- orthorhombic Au5AgSe3 [Imma]: ML-r²SCAN+rVV10 formation energy per atom 0.02 eV atom⁻¹
- Mn3GaAs2Ir3 [C2/m], (20-1) surface: ML-DFT-r2SCAN surface energy σ 1.10 J/m²
- tetragonal Tl2Rb3Cl3F2 [I4/mmm]: ML-r²SCAN+rVV10 valence-band hole effective mass 1.60 m_e
- monoclinic GaAg2RbCs2S4 [P21/c], temperature: 300: ML-r²SCAN+rVV10 isotropic average of the lattice thermal conductivity tensor at 300 K without isotopic disorder (phonon Boltzmann equation, r2SCAN meta-GGA) 0.323 W m-1 K-1
- monoclinic SnAg2F6 [P21/c]: ML-DFT-r2SCAN K0 21.9 GPa
- orthorhombic ZnYB [Cmce]: ML-DFT-r2SCAN Drude plasma frequency 3.92 eV
- monoclinic Rh4Ni5Ge(2 0 1) [C2]: ML-DFT-r2SCAN energy of hydrogen adsorption with the regularized-restored SCAN (r²SCAN) functional -0.68 eV
- tetragonal AlAu2Ca5 [I4/mcm]: ML-DFT-r2SCAN Drude plasma frequency 2.54 eV
- Mg4MnMo2O10 [P4/m], (211) surface, from the bulk band edges: ML-DFT-HSE06 ionization potential 5.70 eV
- Ce2NpP2O2 [C2/m]: ML-DFT-r2SCAN Drude plasma frequency 0.59 eV
- cubic Cu7Mn(1 1 1) [Fm-3m]: ML-RPBE adsorption energy of atomic nitrogen at the GGA-RPBE level 0.82 eV
- triclinic InFeAuCuTe4 [P-1]: ML-DFT-r2SCAN formation energy per atom -0.14 eV atom⁻¹
- tetragonal AlInCu2Te4 [I-42m], substitutional Ni impurity at the Cu site: ML-DFT-HSE06 (remark: further charges may be stable) (0/+1) CTL above the VBM 0.28 eV
- BaSr2As2 [P-3m1]: ML-DFT-r2SCAN (remark: without LO-TO splitting) top zone-centre optical mode 156 cm^-1
- P4/nmm SnO(001) on I-42d CuAlS2(110): ML-r²SCAN+rVV10 (remark: this method failed a lab check) ideal work of separation 0.42 J/m²
- orthorhombic Tc2MgSi(1 3 0) [Cmcm]: ML-DFT-r2SCAN electron work function 4.28 eV